These calculated values have been blurred a little, so none is exact

approximate HSE06 run on molybdenite (MoS2) (P63/mmc), single Se atom replacing S as a nearest neighbour of a single N atom replacing S (remark: N_S–Se_S(-1) has its parts in two layers) finished: binding energy at E_F = mid-gap = 0.56 eV
approximate HSE06 run on monoclinic ZrO2 (P21/c), nearest-neighbor pair of a titanium atom occupying a zirconium site and substitutional calcium on the zirconium sublattice finished: binding energy of the -3 complex = -0.3 eV
approximate HSE06 run on α-quartz GeO2 (P3121), Al_Ge substitutional defect immediately neighbouring Si on the Ge sublattice finished: energy gain upon Al_Ge(+1) + Si_Ge(0) → Al_Ge–Si_Ge(+1) = 0.48 eV
approximate HSE06 run on crystalline InGaZnO4, with Ga and Zn ordered in rows, complex of a N_O substitution and Si at a Ga site finished: binding energy of the complex formed via N_O(-1) + Si_Ga(+1) → N_O–Si_Ga(0) = 0.51 eV
approximate HSE06 run on wurtzite GaN, substitutional indium on the gallium sublattice next to interstitial beryllium finished: binding energy (attraction positive) for In_Ga(0) + Be_i(+2) → In_Ga–Be_i(+2) = 0.24 eV
approximate HSE06 run on Ge-I, Ga-on-Ge substitution paired with a single Ga atom replacing Ge at nearest-neighbour distance (remark: Ga_Ge–Ga_Ge(-1) may not be converged) finished: binding energy of the complex formed via Ga_Ge(-1) + Ga_Ge(-1) + h⁺ → Ga_Ge–Ga_Ge(-1) = -0.01 eV
approximate HSE06 run on silicon, Sn on the Si sublattice immediately neighbouring a single Cr interstitial finished: binding energy (positive if they attract) (Sn_Si(0) + Cr_i(+1) → Sn_Si–Cr_i(+1)) = -0.19 eV
approximate HSE06 run on β-Ga2O3 (C2/m), substitutional Be on the Ga site adjacent to a single Fe atom replacing Ga finished: pair binding energy at total charge +1 = 0.26 eV
approximate HSE06 run on diamond, complex of a Be_C substitution and Sn on the C site finished: binding energy at E_F = the conduction band's bottom = -1.51 eV
approximate HSE06 run on α-quartz SiO2, 1NN complex of S at a site normally held by O with N on the O sublattice finished: Fermi-level-dependent binding energy at mid-gap = 0.01 eV
approximate HSE06 run on cassiterite (SnO2), Ga on the Sn sublattice paired with Al on the Sn sublattice at nearest-neighbour distance (remark: the host may rearrange around Al_Sn–Ga_Sn(0)) finished: binding energy (positive if they attract) (between neutral defects) = 0.22 eV
approximate HSE06 run on Si2N2O (Cmc21), C on N's site next to N on O's site finished: pair binding energy at total charge -1 = 0.32 eV
approximate HSE06 run on monoclinic HfO2 (P21/c), one Sr atom in place of a host Hf atom immediately neighbouring the V_O defect finished: pair binding energy (Sr_Hf(-2) + v_O(0) → Sr_Hf–v_O(-2)) = 0.52 eV
approximate HSE06 run on 4H-SiC (P63mc), P-on-Si substitution and one P atom in place of a host Si atom side by side finished: binding energy (positive if they attract) (P_Si(+1) + P_Si(+1) → P_Si–P_Si(+2)) = -0.28 eV
approximate HSE06 run on h-BN (P63/mmc), substitutional Si on the B site paired with one C atom in place of a host N atom at nearest-neighbour distance finished: binding energy (positive if they attract) (between neutral defects) = 2.58 eV
approximate HSE06 run on zinc-blende InP (F-43m), Be on In's site next to a vacancy of In (remark: Be_In–v_In(0) can rearrange into a lower defect; the host may rearrange around Be_In–v_In(0); Be_In–v_In can rearrange into a lower defect; v_In(0) can rearrange into a lower defect; the host may rearrange around v_In(0); v_In can rearrange into a lower defect) finished: binding energy of the neutral pair = 1.89 eV
approximate HSE06 run on Hf0.5Zr0.5O2 in hafnia's polar orthorhombic form, with Hf and Zr in alternate (001) planes, F_O-Ta_Hf pair finished: binding energy (attraction positive) for F_O(+1) + Ta_Hf(+1) → F_O–Ta_Hf(+2) = -0.33 eV
approximate HSE06 run on hafnon, HfSiO4, first-neighbour pair formed by Y on the Hf sublattice and N at a site normally held by O finished: pair binding energy (N_O(+1) + Y_Hf(-1) → N_O–Y_Hf(0)) = 0.42 eV
approximate HSE06 run on zinc-blende GaP (F-43m), Mg-on-Ga substitution and the Mg_Ga substitutional defect on neighbouring sites finished: binding energy for E_F pinned at mid-gap = -0.57 eV
approximate HSE06 run on cubic Y2O3 (Ia-3), vacant O site paired with a single N atom replacing O at nearest-neighbour distance finished: reaction energy gain for N_O(0) + v_O(+2) → N_O–v_O(+2) = 0.28 eV
approximate HSE06 run on beta-Si3N4 (P63/m), Mg on the Si sublattice with an interstitial O atom as its nearest neighbour (remark: the host may rearrange around Mg_Si–O_i(-4); Mg_Si–O_i(-4) may not be converged; Mg_Si–O_i can rearrange into a lower defect; the host may rearrange around O_i(-2)) finished: complex binding energy for total charge -4 = -1.27 eV
approximate HSE06 run on hexagonal La2O3, Hf_La-Si_La pair (remark: the host may rearrange around Hf_La–Si_La(0); a level of Hf_La(0) may be missing) finished: E_B (neutral) = 0.75 eV
approximate HSE06 run on wurtzite AlN (P63mc), Hf on Al's site next to O on N's site finished: fixed-charge binding energy for Hf_Al(-1) + O_N(-1) → Hf_Al–O_N(-2) = 2.1 eV
approximate HSE06 run on CuAu-I ordered InGaAs2, Si on Ga's site next to Si on Ga's site, an ordered alloy (remark: Si_Ga–Si_Ga(+2) can rearrange into a lower defect) finished: pair binding energy at total charge +2 = -0.32 eV
approximate HSE06 run on wurtzite BeO, interstitial H atom adjacent to a single O vacancy (remark: the atom fills the vacancy) finished: charge-conserving binding energy for v_O(0) + H_i(+1) → v_O–H_i(+1) = 4.16 eV
approximate HSE06 run on wurtzite ZnO (P63mc), N_O substitution next to a vacant zinc site (remark: N_O–v_Zn can rearrange into a lower defect) finished: association energy for N_O(0) + v_Zn(-2) → N_O–v_Zn(-2) = 0.28 eV
approximate HSE06 run on α-Al2O3, Y_Al-O_i complex finished: complex binding energy for total charge +2 = 0.51 eV
approximate HSE06 run on bixbyite In2O3, substitutional Ga on the In sublattice next to a Zn_In substitution (remark: the host may rearrange around Ga_In–Zn_In(+1); the host may rearrange around Zn_In(+1)) finished: energy released by the reaction Ga_In(0) + Zn_In(+1) → Ga_In–Zn_In(+1) = -0.05 eV
approximate HSE06 run on zircon, ZrSiO4, P_Si-P_Si pair finished: binding energy with pair and constituents neutral = 1.2 eV
approximate HSE06 run on tetragonal SrTiO3 (I4/mcm), Sr vacancy beside La in place of one Sr atom (remark: sensitive to the host's soft mode; the perfect host can distort, which the reference lacks) finished: binding energy of the complex formed via La_Sr(+1) + v_Sr(-2) → La_Sr–v_Sr(-1) = -0.31 eV
approximate HSE06 run on litharge-type SnO, nearest-neighbor pair of potassium replacing a tin atom and gallium substituting for tin finished: binding energy associated with Ga_Sn(-1) + K_Sn(-1) → Ga_Sn–K_Sn(-2) = 0.11 eV